ML estimates for possibly hypothetical materials

When Ca23ZnHf4O32 (Amm2) is calculated with ML-DD-r2SCANH with spin-orbit coupling, the estimated E_gap is 6.74 eV.

We ran ML-r²SCAN on CaBaSi2O6 (C2/c) and found that its electron effective mass is 0.48 mₑ.

We ran ML-r²SCAN on Ca5MgCu4 (P-62m) and found that its estimated E_gap is 0.00 eV.

When LiUPO5 (C2/c) is calculated with ML-r2SCAN+U, the electron effective mass is 9.8 mₑ.